ML estimates for possibly hypothetical materials (not simulated directly)

Crystal & Theory & Remark & Predicted electronic gap counting tail states [eV] \\
\hline
amorphous Si90Sr10 oxide & ML-HSE06 & a learned potential made the glass & 5.59 \\